Output of a DFT surrogate for real and hypothetical materials (not first-principles results)

V3B2SbPt3S18 (space group Fdd2), interstitial Zn, in the growth that favours it most / ML-r2SCAN+rVV10 with HSE06 band edges (remark: further charges may be stable) / defect formation enthalpy with the Fermi energy at midgap: 1.7 eV
MgGeN2 (space group Pna21), substitutional terbium on the magnesium site (Tb_Mg), in the growth that favours it most / ML-r2SCAN with HSE06 band edges (remark: further charges may be stable) / defect formation enthalpy with the Fermi energy at midgap: 1.2 eV
C8H4Br3N (space group P21/c), substitutional aluminum on the carbon site (Al_C) / an ML model of the study of a defect (r2SCAN+rVV10, against HSE06's band edges, with one trapped carrier's self-interaction removed) (remark: further charges may be stable) / defect formation energy (DFE) with EF at the center of the band gap, under defect-favoring growth conditions: 4.9 eV
SrSe (space group Fm-3m), substitutional fluorine on the selenium site (F_Se), in the growth that favours it most / ML-r2SCAN+rVV10 with HSE06 band edges (remark: further charges may be stable) / defect formation enthalpy with the Fermi energy at midgap: -0.1 eV
GeTiO4 (space group I41/a), Ti on Ge's site, in the growth that favours it most / ML-r2SCAN with HSE06 band edges (remark: further charges may be stable) / defect formation enthalpy with the Fermi energy at midgap: 0.2 eV
In2CO (space group I-42d), substitutional tin on the indium site (Sn_In) / an ML model of the study of a defect (r2SCAN, against HSE06's band edges) (remark: further charges may be stable) / defect formation energy (DFE) with EF at the center of the band gap, under defect-favoring growth conditions: 0.1 eV
CsYCdS3 (space group Cmcm), cesium-site vacancy (V_Cs), in the growth that favours it most / ML-r2SCAN with HSE06 band edges (remark: further charges may be stable) / defect formation enthalpy with the Fermi energy at midgap: 0.2 eV
Ag2ZnSiSe4 (space group I-4), B on Si's site, in the growth that favours it most / ML-r2SCAN with HSE06 band edges (remark: further charges may be stable) / defect formation enthalpy with the Fermi energy at midgap: 0.5 eV
La2Ag2O2TeSe (space group P4mm), substitutional magnesium on the oxygen site (Mg_O), in the growth that favours it most / ML-r2SCAN with HSE06 band edges (remark: further charges may be stable) / defect formation enthalpy with the Fermi energy at midgap: 4.5 eV
Y2TiO5 (space group Pnma), substitutional fluorine on the oxygen site (F_O), in the growth that favours it most / ML-r2SCAN with HSE06 band edges (remark: further charges may be stable) / defect formation enthalpy with the Fermi energy at midgap: -1.2 eV
Sc2TeS2 (space group Immm), hydrogen in an interstitial position (H_i) / an ML model of the study of a defect (r2SCAN+rVV10, against HSE06's band edges) (remark: further charges may be stable) / defect formation energy (DFE) with EF at the center of the band gap, under defect-favoring growth conditions: 1.2 eV
Cu2Ga2Te3S (space group C2), Y on Ga's site, in the growth that favours it most / ML-r2SCAN+rVV10 with HSE06 band edges (remark: further charges may be stable) / defect formation enthalpy with the Fermi energy at midgap: 1.8 eV
BaPSbO6 (space group P-31c), interstitial O, in the growth that favours it most / ML-r2SCAN with HSE06 band edges (remark: further charges may be stable) / defect formation enthalpy with the Fermi energy at midgap: 2.6 eV
C13H16O3 (space group P21), hydrogen self-interstitial (H_i), in the growth that favours it most / ML-r2SCAN with HSE06 band edges (remark: further charges may be stable) / defect formation enthalpy with the Fermi energy at midgap: 1.5 eV
AgFeSe2 (space group I-42d), selenium antisite on the iron site (Se_Fe), in the growth that favours it most / ML-r2SCAN+rVV10 with HSE06 band edges (remark: further charges may be stable) / defect formation enthalpy with the Fermi energy at midgap: 1.5 eV
Cu2CaGeO4 (space group I-4), calcium-site vacancy (V_Ca), in the growth that favours it most / ML-r2SCAN with HSE06 band edges (remark: further charges may be stable) / defect formation enthalpy with the Fermi energy at midgap: 0.5 eV